At the ML-r²SCAN level, Li₂HfMgSi₆O₄ (R3̄m) shows a net moment of 0.00 μB per atom. According to ML-HSE06, GaPO₄ (P2/c) has a reflectance below the gap of 0.052. At the ML-r²SCAN level, ZrCd₃Cu₆Ge₂ (Pna2₁) shows a resistivity times mean free path along best axis of 16 ×10⁻¹⁶ Ω m². According to ML-r²SCAN, AlFe₂NiPd₄Pt₂ (P4/mmm) has a size of the spin polarisation at Fermi level of 45 %.